Surrogate-model predictions

Fm-3m ThGe(100) on R-3m LiRhO2(0001) | surrogate r²SCAN+rVV10 (remark: this method failed a lab check: work of separation) | work of separation 0.57 J/m²
LaMg3(100) (Fm-3m)/In(110) (I4/mmm) interface | surrogate r²SCAN+rVV10 | work of separation 1.76 J/m²
NbB(111) (Cmcm)/SnWO4(010) (Pnna) interface | surrogate r²SCAN+rVV10 (remark: this method failed a lab check: work of separation) | work of separation 1.19 J/m²
AgScO2(0001) (R-3m)/CaF2(111) (Fm-3m) interface | surrogate r²SCAN+rVV10 | work of separation 0.42 J/m²
TiSe(10-10) (P6_3/mmc)/InBi(001) (P4/nmm) interface | surrogate r²SCAN+rVV10 | work of separation 0.49 J/m²
AgInO2(01-12) (R-3m)/BP(100) (F-43m) interface | surrogate r²SCAN+rVV10 | work of separation 2.69 J/m²
MoO2(100) (P4_2/mnm)/ZrO2(101) (P4_2/nmc) interface | surrogate r²SCAN+rVV10 (remark: this method failed a lab check: work of separation) | work of separation 0.89 J/m²
RuB2(001) (Pmmn)/Co(10-10) (P6_3/mmc) interface | surrogate r²SCAN+rVV10 | work of separation 3.07 J/m²
Nb4N5(100) (I4/m)/Mo2GaC(0001) (P6_3/mmc) interface | surrogate r²SCAN+rVV10 | work of separation 3.62 J/m²
Ga(001) (Cmce)/PbSe(100) (Fm-3m) interface | surrogate r²SCAN+rVV10 (remark: this method failed a lab check: work of separation) | work of separation 0.65 J/m²
CoSi(100) (P2_13)/BaSe3(100) (P-42_1m) interface | surrogate r²SCAN+rVV10 (remark: this method failed a lab check: work of separation) | work of separation 1.18 J/m²
Cu2SnTe3(101) (Imm2)/Sm(0001) (P6_3/mmc) interface | surrogate r²SCAN+rVV10 | work of separation 1.94 J/m²
Ni3N(0001) (P6_322)/YSi2(11-20) (P6/mmm) interface | surrogate r²SCAN+rVV10 | work of separation 3.74 J/m²
Ir3Si4(100) (Pnma)/Bi2GeO5(100) (Cmc2_1) interface | surrogate r²SCAN+rVV10 (remark: this method failed a lab check: work of separation) | work of separation 2.51 J/m²
P6/mmm YSi2(11-20) on I4/mmm MoSi2(110) | surrogate r²SCAN+rVV10 | work of separation 2.47 J/m²
BaNb4O6(001) (P4/mmm)/Nb(110) (Im-3m) interface | surrogate r²SCAN+rVV10 | work of separation 2.29 J/m²
CrB(111) (Cmcm)/Ni(111) (Fm-3m) interface | surrogate r²SCAN+rVV10 | work of separation 4.49 J/m²
SrPd2(100) (Fd-3m)/CuRhO2(11-20) (R-3m) interface | surrogate r²SCAN+rVV10 (remark: this method failed a lab check: work of separation) | work of separation 2.88 J/m²
Fd-3m LaRu2(100) on I4/mcm TiSb2(101) | surrogate r²SCAN+rVV10 | work of separation 2.72 J/m²
BaO2H2(001) (P2_1/c)/La3TaO7(110) (Cmcm) interface | surrogate r²SCAN+rVV10 | work of separation 1.3 J/m²
TaN(10-10) (P-62m)/LiI(100) (Fm-3m) interface | surrogate r²SCAN+rVV10 (remark: this method failed a lab check: work of separation) | work of separation 1.21 J/m²
V(100) (Im-3m)/TiO(201) (C2/m) interface | surrogate r²SCAN+rVV10 | work of separation 3.58 J/m²
Al(100) (Fm-3m)/NdS2(100) (P2_1/c) interface | surrogate r²SCAN+rVV10 (remark: this method failed a lab check: work of separation) | work of separation 1.04 J/m²
Pm-3m ThRh3(110) on P63/mmc Mg(10-11) | surrogate r²SCAN+rVV10 | work of separation 3.58 J/m²